# Estimates from a network trained on simulations for known or invented materials

[ML-r2SCAN+rVV10] amorphous Sn37In35Si28 oxide (remark: a learned potential made the glass): formation energy = -2.1 eV/atom
[ML-r2SCAN+rVV10] P4_2/mnm SnO2 (100) with a P-3m1 TiTe2 (0001) overlayer (remark: this method failed a lab check): work of separation = 0.3 J/m²